an ML model of a learned potential gives amorphous Ge–As–Sb (47 at.% Ge, 41 at.% As and 12 at.% Sb) a mass density ρm of 5.04 g/cm³.

ML-r²SCAN+rVV10 predicts that La(111) on Pd2Si(0001) (Fe2P structure) (remark: this method failed a lab check) has a separation work of 3.04 J m⁻².

ML-HSE06 + spin-orbit coupling predicts that the interface of ZnCdSe (43.75% Zn) with In₀.₆₈₇₅Ga₀.₃₁₂₅As₀.₃₇₅P₀.₆₂₅ grown on InP(001) (remark: this method failed a lab check) has a conduction band discontinuity ΔEc (positive if higher in In₀.₆₈₇₅Ga₀.₃₁₂₅As₀.₃₇₅P₀.₆₂₅) of -0.03 eV.

ML-r²SCAN gives Pd₁₁Sn₂AgSc₄Ca₂ [#123] a compression modulus of 113 GPa.

ML-r²SCAN+rVV10 predicts that dilute substitutional fluorine in germanium [#194] has a heat of solution ΔH_sol from the pure element of 0.66 eV.

ML-r²SCAN, quasi-harmonic to first order predicts that In₂YLa [#47] has an average linear CTE at 300 K (r2SCAN) of 13.5 10⁻⁶/K.

ML-r²SCAN+U gives Rh₃Ni₄V₃SrS₁₈O₂ [#102] (remark: without LO-TO splitting) a maximum zone-center phonon frequency (no LO-TO splitting) of 729 cm⁻¹.

ML-r²SCAN gives In₂Au₉Ag [#123] a shear modulus of 17.0 GPa.

ML-r²SCAN with HSE06 band edges gives Sc2Sb on CdSe(000-1) (remark: this method failed a lab check) an n-type Schottky barrier of -0.19 eV.

ML-r²SCAN+rVV10 gives C16H10O5 [Pc] an effective mass of holes of 6.6 m_e.

ML-r²SCAN with HSE06 band edges predicts that a tungsten interstitial in La₅H₃W₃N₁₂ [#15] (remark: further charges may be stable) has a (0/+) donor level above the valence band of 2.50 eV.

ML-HSE predicts that CsTl3Cl6 [P21/c] has a predicted band gap of 2.90 eV.

ML-r²SCAN gives NiTiP [#189] a plasma frequency of 2.24 eV.

ML-r²SCAN gives Sb and Sr on each other's sites in SrSb2 [I4/mcm] (charge: 0) an E_f (close antisite pair) of 2.55 eV.

ML-r²SCAN+rVV10 gives Pt₂HgTa₂Hf₄Se₁₅ [#12] a formation energy of -1.05 eV atom⁻¹.

ML-r²SCAN with HSE06 band edges predicts that YNi on F-terminated diamond(001) (remark: this method failed a lab check) has an n-type Schottky barrier of 0.41 eV.

ML-r²SCAN predicts that TlBeLa₄Rb₃O₁₀ [#5] has a predicted band gap of 2.36 eV.

ML-r²SCAN+rVV10 gives amorphous NbZrZnTiOx (Nb:Zr:Zn:Ti = 43:27:22:8) (remark: a learned potential made the glass) a Young modulus of 99 GPa.

ML-GGA-PBEsol predicts that ZnPt₃SrB [#191] has a predicted band gap of 0.00 eV.

ML-r²SCAN gives ZrCd₆S₈ [#64] (at a temperature of 300 K) a lattice thermal conductivity κ_pure of isotopically pure material of 1.23 W/m·K.

an ML model of a dielectric-dependent hybrid + spin-orbit coupling gives the interface of β-Ga₂O₃ with β-(Al₀.₇₅Ga₀.₂₅)₂O₃ grown on β-AlIn₀.₂₅Ga₀.₇₅O₃(−201) (remark: this method failed a lab check) a valence band discontinuity ΔEv (positive if higher in β-Ga₂O₃) of 0.37 eV.

ML-r²SCAN gives a dilute solid solution of lanthanum in gold a heat of solution ΔH_sol from the pure element of -2.16 eV.

ML-r²SCAN with HSE06's shift predicts that amorphous Ge–Te–S (14 at.% Ge, 33 at.% Te and 53 at.% S) (remark: a learned potential made the glass; this method failed a lab check) has a predicted optical band gap Eg from the Tauc plot of 1.05 eV.

ML-DD-RSH-CAM with spin-orbit coupling gives InTl₃K₂Br₆ [#12] a predicted band gap of 3.37 eV.

ML-r²SCAN gives the (1 1 0) surface of Hg₂NaBS₄ [#121] a surface energy σ of 0.23 J m⁻².

ML-r²SCAN+rVV10 gives amorphous Si-Al-Ca-O-N (cation ratio Si:Al:Ca = 71:27:2, N/(N+O) = 0.31) (remark: a learned potential made the glass) a per-atom formation energy of -2.36 eV atom⁻¹.

ML-r²SCAN gives TaAc₂GeO₂F₉ [#2] (temperature: 300) a mean κ_lat at 300 K with no phonon–isotope scattering (r2SCAN phonon BTE) of 1.04 W/m·K.

ML-r²SCAN predicts that amorphous SnZnZrOx (Sn:Zn:Zr = 73:18:9) (remark: a learned potential made the glass) has a DC dielectric constant of 15.3.

ML-r²SCAN predicts that the (10-14) surface of Sr2Ga2S5 [P-3m1] has a surface energy σ of 0.31 J m⁻².

ML-r²SCAN+rVV10 gives FeAl₃Si₂ (001) (Pbcn) on IrSi (011) (Pnma) (remark: this method failed a lab check) an ideal work of separation (W_sep) of 3.25 J m⁻².

ML-r²SCAN+rVV10 gives Sc₂CaTe₃ [#164] a shear modulus of 31.4 GPa.

ML-r²SCAN predicts that Ta₂Ca₄O₉ [#176] has an effective mass of holes of 5.9 m_e.